At the ML-r²SCAN+rVV10 level, a-In15.6Al12.5Sn9.9O62 (remark: a learned potential made the glass) shows a formation energy relative to the pure elements of -2.22 eV/atom. At the ML-r²SCAN+rVV10 level, amorphous germanium-silicon-selenium-sulfur (12 at.% Ge, 19 at.% Si, 56 at.% Se and 13 at.% S) (remark: a learned potential made the glass) shows a formation energy relative to the pure elements of -0.34 eV/atom. At the ML-r²SCAN+rVV10 level, a-Hf27.1Sn10.6O36.1N26.2 (remark: a learned potential made the glass) shows a formation energy relative to the pure elements of -2.39 eV/atom. According to ML-r²SCAN+rVV10, amorphous Si35Al35Fe30 oxynitride with 14% N (remark: a learned potential made the glass) has a formation energy relative to the pure elements of -2.53 eV/atom. According to ML-r²SCAN+rVV10, a-La26.6Al20.1O19.7N33.6 (remark: a learned potential made the glass) has a formation energy relative to the pure elements of -2.19 eV/atom. According to ML-r²SCAN+rVV10, amorphous Al73Sn27 oxide (remark: a learned potential made the glass) has a formation energy relative to the pure elements of -2.73 eV/atom. At the ML-DFT-r2SCAN level, amorphous zirconium-scandium-boron alloy (62 at.% Zr, 14 at.% Sc and 24 at.% B) (remark: a learned potential made the glass) shows a formation energy relative to the pure elements of -0.12 eV/atom. At the ML-DFT-r2SCAN level, amorphous Ti44La50Cu6 (remark: a learned potential made the glass) shows a formation energy relative to the pure elements of 0.20 eV/atom. According to ML-r²SCAN+rVV10, a-Ba30.4Nb11.2O58.4 (remark: a learned potential made the glass) has a formation energy relative to the pure elements of -3.07 eV/atom. According to ML-r²SCAN+rVV10, amorphous Sb57As9W34 (remark: a learned potential made the glass) has a formation energy relative to the pure elements of 0.26 eV/atom. At the ML-r²SCAN+rVV10 level, a-Zn18.9Ge13.2Ga9.1O58.8 (remark: a learned potential made the glass) shows a formation energy relative to the pure elements of -1.74 eV/atom. At the ML-r²SCAN+rVV10 level, amorphous Fe53C28H19 at 2.052 g/cm³ (remark: a learned potential made the glass) shows a formation energy relative to the pure elements of 0.38 eV/atom.